| crystal | symmetry | system | theory | result |
|---|---|---|---|---|
| NiAsSbO6 | P-31c | - | ML-r²SCAN+U | C11 355 GPa |
| ordered TlIn0.5Ga0.5Te2 | I-4, tetragonal | - | ML-r²SCAN+rVV10 | E_ZPE 16.7 meV atom⁻¹ |
| P63/mmc Li3As(0001) on Fddd BaAu2P4(011) | - | - | ML-r²SCAN+rVV10 | shortest interatomic distance across the interface 2.29 Å |
| Rb3HfNp2TiO11 | P1, triclinic | - | ML-DFT (r2SCAN) | estimated minimum direct band gap 1.15 eV |
| NaCa6O6(O2) | P2_1/c, monoclinic | T = 300 K | ML-r²SCAN+U | κL at 100 nm grain size 4.06 W m⁻¹ K⁻¹ |
| SnIr2Zn | P4/mmm, tetragonal | - | ML-DFT (r2SCAN) | color coordinate L* 75.1 |
| RbGdBeO3 | Cmcm, orthorhombic | - | ML-r²SCAN+rVV10 shifted to the HSE06 gap | refractive index n in the crystallographic c direction at λ = 589 nm 1.77 |
| Pa-3 PdAs2(100) on P63/mmc Ti2AlN(0001), fit 2 | - | - | ML-r²SCAN+rVV10 | contact potential 0.14 eV |